Estimates, from a fitted model

For each compound: ML-estimated E_g [electronvolts]; ML-estimated volume per atom [Å³]; ML-estimated CTE [ppm/K]
CsCa$_{0.9}$Tm$_{0.1}$Cl$_{3}$: 7.7 32 30.4
Mn3Sc2Cu2S2O5 (I4/mmm): 2.3 13.1 12.0
Sr2InAsO6: 3.9 12.6 9.8
Cu$_{0.892}$Ga$_{5.503}$Si$_{4.563}$Se$_{3.042}$: 1.5 21 9.6
CsSm$_{0.9}$Gd$_{0.1}$GeSe$_{4}$: 2.3 31 18.4
Tb$_{3.4}$Nd$_{0.6}$GaSbS$_{9}$: 2.1 22 11.7
Hf$_{0.2075}$Sb$_{0.6225}$GeTe$_{4}$: 0.39 31 15.8
Zn$_{3.69}$GaZr$_{1.31}$O$_{7}$: 3.8 11.8 7.1
Pr3Si5.3Sn0.7N11: 3.6 12.8 5.4
Cd$_{0.63}$Ca$_{0.37}$O: 3.2 13.5 14.0
Bi3GaNiO7: 2.4 13.9 9.7
Cu$_{2}$GePbSe$_{4}$: 1.3 24 10.4
Cs$_{0.8}$K$_{0.2}$Cd$_{4}$Ga$_{5}$Se$_{12}$: 2.2 27 10.3
Ir$_{0.03}$S$_{2}$W$_{0.97}$: 2.0 17.8 7.1
PbBrI: 2.9 34 29.4
Eu$_{3}$Sb$_{0.08}$As$_{1.92}$S$_{8}$: 1.7 24 13.1
CsPb$_{0.76}$Sn$_{0.24}$I$_{3}$: 1.5 46 31.2
BaAl2S4: 5.0 25 12.0
Rb$_{2}$W$_{0.8}$Mo$_{2.2}$SO$_{13}$: 2.9 15.6 20.6
LiInGaS$_{3.5}$: 3.5 22 9.8
GeH5CN2O3: 4.9 9.8 23.5
RbYGeS4: 3.2 26 17.9
Cs$_{3}$AgSb$_{4}$Se$_{8}$: 1.3 33 24.7
AsInSe2O8 (Pca21): 4.4 14.1 16.7